## KSbO3/LaAl0.5Sc0.5O3 on a (001) LaGaO3 substrate
an ML model of a dielectric-dependent hybrid + SOC results
remark: this method failed a lab check
conduction-band offset (second layer minus the first layer): 3.9 eV